Estimates for ideal, clean interfaces

Compound & Method & Remark & Work per unit area to separate the interface into two free surfaces [J/m2] \\
\hline
Cmcm NbB(010) on P42/m PdS(001) & surrogate r2SCAN+rVV10 & this method failed a lab check: work of separation & 4.05 \\
I-42d CdSiAs2(110) on I-42d ZnGeAs2(110) & surrogate r2SCAN+rVV10 & - & 1.5 \\
calcium hydride iodide (001) (P4/nmm) on top of GaO$_{2}$H (100) (Pnma) & surrogate r2SCAN+rVV10 & - & 0.2 \\
silver (110) (Fm$\bar{3}$m) on top of yttrium tetraboride (100) (P4/mbm) & surrogate r2SCAN+rVV10 & - & 2.33 \\
Fm-3m Na2Se(110) on Pnma CaTiO3(001) & surrogate r2SCAN+rVV10 & - & 0.56 \\
magnesium (10$\bar{1}$0) (P6$_{3}$/mmc) on top of zinc metavanadate (10$\bar{1}$) (C2/m) & surrogate r2SCAN+rVV10 & this method failed a lab check: work of separation & 2.28 \\
TiIr$_{3}$ (110) (Pm$\bar{3}$m) on top of palladium (100) (Fm$\bar{3}$m) & surrogate r2SCAN+rVV10 & - & 4.89 \\
beryllium selenide (100) (F$\bar{4}$3m) on top of Y$_{3}$TaO$_{7}$ (010) (C222$_{1}$) & surrogate r2SCAN+rVV10 & - & 1.51 \\
P-6m2 MoC(11-20) on P4/mmm TaRu(101) & surrogate r2SCAN+rVV10 & - & 4.65 \\
iron diphosphide (010) (Pnnm) on top of disilicon dinitride oxide (110) (Cmc2$_{1}$) & surrogate r2SCAN+rVV10 & - & 2.18 \\
lanthanum copper oxysulfide (001) (P4/nmm) on top of yttrium oxyfluoride (01$\bar{1}$2) (R$\bar{3}$m) & surrogate r2SCAN+rVV10 & - & 0.78 \\
NbAu$_{2}$ (11$\bar{2}$0) (P6/mmm) on top of tantalum nitride (11$\bar{2}$0) (P$\bar{6}$m2) & surrogate r2SCAN+rVV10 & - & 3.8 \\
Pm-3m FeCo(110) on Fd-3m PrPt2(111) & surrogate r2SCAN+rVV10 & - & 3.63 \\
Fd-3m LuRh2(100) on R-3m SrSn2As2(0001) & surrogate r2SCAN+rVV10 & - & 2.32 \\
aluminum fluoride (10$\bar{1}$4) (R$\bar{3}$c) on top of lead telluride (100) (Fm$\bar{3}$m) & surrogate r2SCAN+rVV10 & - & 0.34 \\
niobium carbide (100) (Fm$\bar{3}$m) on top of zirconium carbide (100) (Fm$\bar{3}$m) & surrogate r2SCAN+rVV10 & - & 1.76 \\